Estimates from a network trained on simulations for real and hypothetical materials

compound  symmetry  system  theory  tensile surface stress averaged over directions [N/m]
AuPrPt4(100) surface  No. 216  -  ML-DFT-r2SCAN  1.57
sodium hafnate (Na2HfO3)  No. 12  (31-5) surface  ML-DFT-r2SCAN  1.19
HfRhZn(100) surface  No. 63  -  ML-DFT-r2SCAN  1.86
CFLa(100) surface  No. 12  -  ML-DFT-r2SCAN  0.29
Ca5Ga2Ni20Sr3(100) surface  No. 216  -  ML-DFT-r2SCAN  1.37
Nb6Zn7  R-3m  (01-12) surface  ML-DFT-r2SCAN  1.93
AlBiCo2Hf2Zn2(001) surface  No. 115  -  ML-DFT-r2SCAN  1.97
Al8Mg2V(100) surface  No. 71  -  ML-DFT-r2SCAN  1.69
Mg2Pt16Rh6Sr9Zr6(001) surface  No. 70  -  ML-DFT-r2SCAN  0.70
DyYSb  P4/nmm  (101) surface  ML-r2SCAN+rVV10  1.19
As21Ca17GaP10Si14(010) surface  No. 2  -  ML-DFT-r2SCAN  0.50
Ba6Pt2P  C2/m  (10-1) surface  ML-DFT-r2SCAN  0.06
BaF6Hg2(0001) surface  No. 162  -  ML-r2SCAN+U  -0.27
ErGaZn(10-10) surface  No. 194  -  ML-DFT-r2SCAN  1.08
Pb2MgMoO6  P3m1  (11-20) surface  ML-DFT-r2SCAN  0.46
Bi2VZr6(10-10) surface  No. 189  -  ML-DFT-r2SCAN  0.58
Cu2Se2TeZn(010) surface  No. 36  -  ML-r2SCAN+rVV10  0.22
Mg2SeS  I-42d  (102) surface  ML-r2SCAN+rVV10  0.05
SrNi2(AsO4)2  P-1  (010) surface  ML-r2SCAN+U  0.73
In2Ta(100) surface  No. 227  -  ML-DFT-r2SCAN  1.52
MoNbRh2Sb2(100) surface  No. 31  -  ML-DFT-r2SCAN  1.46
Br6V5(10-11) surface  No. 193  -  ML-DFT-r2SCAN  0.16
GaRh(001) surface  No. 123  -  ML-DFT-r2SCAN  1.39
Bi5Ce3O(0001) surface  No. 193  -  ML-r2SCAN+rVV10  0.39
Ca3Ag2Zn2As4  P-3m1  (0001) surface  ML-DFT-r2SCAN  0.19
Ag2GaSc(110) surface  No. 225  -  ML-DFT-r2SCAN  1.87
PtSnTe(210) surface  No. 198  -  ML-DFT-r2SCAN  0.06
Mo2NdO8Rb(110) surface  No. 12  -  ML-DFT-r2SCAN  0.54
Ga8C3N4  R-3m  (10-14) surface  ML-DFT-r2SCAN  1.36
Co6Mo5Mn  Immm  (101) surface  ML-DFT-r2SCAN  1.75
In8Pd2Zn(100) surface  No. 12  -  ML-DFT-r2SCAN  0.88
Ni6Sn4Sb3P2  R-3m  (0001) surface  ML-r2SCAN+rVV10  1.05